## Si₀.₇₁₈₇₅Ge₀.₂₈₁₂₅/InP heterostructure, coherently strained to (110)-oriented Ge
ML-HSE06 + spin-orbit coupling results
remark: this method failed a lab check
hole barrier from the first layer into the second: 0.3 eV

## SrAg2HfF8 (Pmmm), (101) surface
ML-DFT (r2SCAN) results
ionization energy: 6.2 eV

## MoRh₈ (#139)
ML-DFT (r2SCAN) results
formation energy: -0.1 eV/atom

## Rb₂HgTe (#225)
ML-hybrid DFT (HSE06) results
predicted band gap: 2.4 eV

## amorphous Hf59Sc34Al7 oxynitride with 45% N
ML-DFT (r2SCAN) results
remark: a learned potential made the glass
static dielectric constant: 23

## LiCuCdCsS₄ (#7)
ML-r2SCAN+rVV10 results
formation energy: -0.8 eV/atom

## ScCuSiO₄ (#12)
ML-hybrid DFT (HSE06) results
predicted band gap: 3.6 eV

## RhCu₄Ga (#65)
ML-DFT (r2SCAN) results
plasma frequency: 5.4 eV

## Bi25GaO39 (P1), Li on Ga's site
ML-r2SCAN with HSE06 band edges results
remark: further charges may be stable
transition level above valence band (+1/0): 0.6 eV

## GaSbSeS₂ (#36), Hᵢ center
ML-DD-RSH-CAM results
remark: further charges may be stable
transition level above valence band (0/-1): 1.5 eV

## Li₂Mn₃Ni₂F₁₂ (#162), at T = 300 K
ML-DFT (r2SCAN) results
isotopically pure lattice thermal conductivity: 4 W/(m K)

## SrZr0.25Ti0.75O3/KTaO3 on LaScO3(001)
an ML model of a dielectric-dependent hybrid + spin-orbit coupling results
remark: this method failed a lab check
electron barrier from the first layer into the second: -0.1 eV